Neural-network predictions for known or invented materials (not simulated directly).

According to ML-r²SCAN, Pd₄Au₃Sb₂ (space group C2/m) has a formation energy of -0.2 eV per atom. At the ML-r²SCAN level, Lu₂CSe (space group I4/mmm) shows an ω_p of 1.2 eV. At the ML-r²SCAN level, La6Cu5Al (space group Cmmm) shows an ω_p of 3.5 eV. At the ML-HSE level, germanium incorporated on the phosphorus sublattice (GeP) in MgBeSn₂P₄ (space group I4̄) (remark: further charges may be stable) shows a (0/1-) charge transition level above the VBM of 0.8 eV. At the ML-r²SCAN+rVV10 level, C₂H₃MnN₉O (space group P2₁/c) shows an effective mass of electrons of 9 mₑ. At the ML-r²SCAN level, Cu2ZnB2O6 (space group P21/c) shows an effective mass of a hole (m*_h) of 6 mₑ. According to ML-r²SCAN, a Ni₃Ba electrode on amorphous HfO₂ (remark: a learned potential made the glass) has a work per unit area to separate the interface without relaxation of 1.9 J/m^2. At the ML-r²SCAN level, the (110) surface of Ca8Bi5At (space group Pmc21) shows a surface energy per unit area of 0.6 J/m^2. According to ML-GGA-PBEsol, Ru₇S₂ (space group P2₁/c) has an incompressibility of 245 GPa. At the ML-r²SCAN+U level, the (211) surface of SrCu2O4 (space group I41/a) shows an ionisation energy of 5.2 eV. According to ML-r²SCAN, Gd and I on each other's sites in KGd₃O₂NI₃ (space group Fmmm) (charge: 0) has an energy required to interchange two atoms on nearby lattice sites of 5.9 eV. At the ML-r²SCAN+rVV10 level, the (100) surface of Sr3PtBi3 (space group C2/m) shows an electron work function of 3.2 eV. According to ML-r²SCAN and r²SCAN+rVV10, Mg₂Zn₄Te₅S (space group Cm) has an ion-clamped dielectric constant of 6.4. At the ML model of a dielectric-dependent hybrid with spin–orbit coupling level, the BiAlO₃/CaSnₓGe₁₋ₓO₃ (x = 0.5) heterojunction, strained to Ba₀.₅Pb₀.₅TiO₃ (001) (remark: this method failed a lab check) shows a valence band discontinuity ΔE_v (positive if higher in BiAlO₃) of 1.2 eV. According to ML-r²SCAN+rVV10, PbGe₃Se₄ (space group Pm3̄m) has a modulus of elasticity in shear of 39 GPa. At the ML-r²SCAN with HSE06 band edges level, S on N's site in Sr3NF3 (space group P21/m) (remark: further charges may be stable) shows a (1+/0) charge transition level above the VBM of 2.8 eV. According to ML-r²SCAN+rVV10 with HSE06 band edges, ML MoSi₂N₄ on a VS₂ electrode (remark: this method failed a lab check) has a Schottky barrier Φ_n of 1.9 eV. According to ML-r²SCAN+rVV10, Nb2NiAs2Pd (space group Pnma) has a formation energy of -0.6 eV per atom. According to ML-r²SCAN+rVV10, monolayer WSSe (S side down) on Cu(111) has an energy per unit area to separate the interface into unrelaxed slabs of 0.8 J/m^2. At the ML-r²SCAN+rVV10 level, a-In₂₉Se₇₁ (remark: a learned potential made the glass) shows a Young's modulus E of 26 GPa. According to ML-r²SCAN with HSE06's shift, a-In₇₀Te₃₀ (remark: a learned potential made the glass; this method failed a lab check) has a predicted optical band gap E_g from the Tauc plot of 0.5 eV. At the ML-HSE level, amorphous Al73Si14Sc13 oxide (remark: a learned potential made the glass) shows a predicted band gap including tail states of 5.5 eV. According to ML-r²SCAN+rVV10 with HSE06 band edges, Sb(0001) on LiYF4(101) (scheelite structure) has a Schottky barrier Φ_n of 4.5 eV. According to ML-HSE, the (010) face of Sn₃O₂(TeO₃) (space group Cmc2₁) (from the bulk band edges) has an ionisation energy of 6.0 eV.